ML estimates (not first-principles results):

We ran ML-r²SCAN on a ReFe electrode on a-Al2O3 (remark: a learned potential made the glass; this method failed a lab check) and found that its effective work function is 4.35 eV.